All results below come from a machine-learned surrogate that estimates what the named method would give; none is a calculation or measurement. Some random noise has been added.

For the solute segregation energy (energy with the dopant at its preferred interface site less that with it in the semiconductor) for one Te atom in place of a host Si atom at the boundary between Si3Ge (001) and a film of a-Y2Zr2O7 (remark: an idealized interface; a learned potential made the glass), the estimated r2SCAN value is -1.4 eV.
The segregation energy (negative when the best interface site is more stable than a site inside the semiconductor) for the Re2P/Si (100) heterointerface hosting an extra Al atom between lattice sites (remark: an idealized interface), according to estimated r2SCAN, is -2.82 eV.
In estimated r2SCAN, the best-site segregation energy associated with P at a site normally held by Si at the boundary between Si (100) and a film of a-SiO1.22N0.52 (remark: an idealized interface; a learned potential made the glass) is about -1.0 eV.
The estimated r2SCAN functional places the bulk-to-interface transfer energy (dopant energy at the best interface site minus that in the semiconductor) for one Ru atom in an interstitial position located at the Si (111)/Al (fcc) boundary (remark: an idealized interface) at -3.0 eV.
Within estimated r2SCAN, the interface segregation energy (lowest-energy interface site minus semiconductor bulk site) for substitutional S in the interfacial region of ScPd/Ge (100) (remark: an idealized interface) comes to -3.9 eV.
The estimated r2SCAN interfacial segregation energy for substitutional Mg at the Ge (100) face beneath a layer of Zr3Au (remark: an idealized interface) is -2.2 eV.
Note that the estimated r2SCAN dopant segregation energy for a single vanadium interstitial at the interface of Si (100) with an overlayer of a-Zr0.9Y0.1O1.95 (remark: an idealized interface; a learned potential made the glass) is about -0.2 eV.
For a system consisting of Al on the Si sublattice located at the Si (100)/TaGe2 (CrSi2 type) boundary (remark: an idealized interface), the estimated r2SCAN interfacial segregation energy is -1.5 eV.
Result for an interface between Er5Si3 (Mn5Si3 type) and Si (111) containing substitutional Se (remark: an idealized interface), estimated r2SCAN level, interface segregation energy (referenced to the dopant inside the semiconductor, negative if the best interface site attracts it): about -3.97 eV.
In the case of one Mn atom in an interstitial position at the buried interface of Er-covered Si (110) (remark: an idealized interface), the segregation energy (best interface site versus semiconductor bulk, negative values favour pile-up) from estimated r2SCAN is -2.8 eV.
Estimated r2SCAN | one In atom in place of a host Si atom in the interfacial region of Mo3Si (A15)/Si (110) (remark: an idealized interface) | segregation energy (best interface site versus semiconductor bulk, negative values favour pile-up) | -1.27 eV
Estimated r2SCAN | the Zn-on-Si substitution at the SiGe (110) face beneath a layer of Au5Sn (remark: an idealized interface) | dopant segregation energy (best interface site relative to the semiconductor interior, negative if the interface is preferred) | -0.6 eV
The table lists the estimated r2SCAN best-site segregation energy for substitutional S at an interface site in the Ni/Si (100) stack (remark: an idealized interface) as -1.7 eV.
For a single Be atom replacing Si sitting between the TaC film and the Si (110) surface (remark: an idealized interface), the segregation energy per atom (most stable interface position minus a position inside the semiconductor) expected from estimated r2SCAN is about -1.2 eV.
Turning to the B-on-Ge substitution at the interface of Ge (100) with an overlayer of Yb3Ge5 (remark: an idealized interface), the estimated r2SCAN interface segregation energy (referenced to the dopant inside the semiconductor, negative if the best interface site attracts it) amounts to about -0.6 eV.
We consider B at a site normally held by Si located at the Si3Ge (001)/a-Ga2O3 boundary (remark: an idealized interface; a learned potential made the glass), for which the estimated r2SCAN dopant segregation energy is -0.6 eV.
The estimated r2SCAN number for the interfacial segregation energy of C at a site normally held by Si at the interface between Bi and Si (111) (remark: an idealized interface) is 0.1 eV.
Estimated r2SCAN predicts the interface segregation energy for an interface between Cd (hcp) and Si (100) containing the As_Si substitutional defect (remark: an idealized interface) to be about -1.1 eV.
